Values estimated by a neural network for real and hypothetical materials:

We ran ML-DFT (r2SCAN) on Zr5ErNb2 (Cm) and found that its cohesive energy with spin-orbit coupling is 5.52 eV/atom. We ran ML-DFT (r2SCAN) on calcium iridium hydride (Ca$_{2}$IrH$_{7}$) (C2/c) and found that its cohesive energy with spin-orbit coupling is 3.33 eV/atom. When Sr6AgIn5 (Immm) is calculated with ML-DFT (r2SCAN), the cohesive energy with spin-orbit coupling is 2.56 eV/atom. When Sr4C26O3(CO3) (P321) is calculated with ML-r2SCAN+rVV10, the cohesive energy with spin-orbit coupling is 7.03 eV/atom. We ran ML-DFT (r2SCAN) on La$_{12}$Cu$_{5}$Sn intermetallic (Immm) and found that its cohesive energy with spin-orbit coupling is 4.00 eV/atom. When RbBi5Te8 (C2/m) is calculated with ML-r2SCAN+rVV10, the cohesive energy with spin-orbit coupling is 2.38 eV/atom. When sodium tantalum bromide (Na$_{3}$Ta$_{12}$Br$_{31}$) (Pm) is calculated with ML-DFT (r2SCAN), the cohesive energy with spin-orbit coupling is 3.98 eV/atom. When W$_{8}$Ni$_{7}$Al$_{15}$ intermetallic (Imm2) is calculated with ML-DFT (r2SCAN), the cohesive energy with spin-orbit coupling is 5.24 eV/atom. When Ba$_{2}$Mg$_{3}$Ga$_{4}$ intermetallic (P2$_{1}$2$_{1}$2) is calculated with ML-DFT (r2SCAN), the cohesive energy with spin-orbit coupling is 2.59 eV/atom. When Mg$_{4}$HfZn intermetallic (P4/mmm) is calculated with ML-DFT (r2SCAN), the cohesive energy with spin-orbit coupling is 2.37 eV/atom. When Bi3TeBr7 (P3m1) is calculated with ML-r2SCAN+rVV10, the cohesive energy with spin-orbit coupling is 2.23 eV/atom. We ran ML-DFT (r2SCAN) on Sc$_{3}$IrAl$_{3}$Sn$_{2}$ intermetallic (P-62m) and found that its cohesive energy with spin-orbit coupling is 4.68 eV/atom. We ran ML-DFT (r2SCAN) on LaCu$_{2}$Sn intermetallic (Pmmn) and found that its cohesive energy with spin-orbit coupling is 4.06 eV/atom. When SnPt2ZnGa2 (P-3m1) is calculated with ML-DFT (r2SCAN), the cohesive energy with spin-orbit coupling is 3.83 eV/atom. When Al$_{2}$Fe$_{3}$Ru$_{3}$Au$_{8}$ intermetallic (P4/mmm) is calculated with ML-DFT (r2SCAN), the cohesive energy with spin-orbit coupling is 4.31 eV/atom. When Eu$_{3}$Sb$_{2}$O$_{2}$ (C2/m) is calculated with ML-DFT (r2SCAN), the cohesive energy with spin-orbit coupling is 4.67 eV/atom.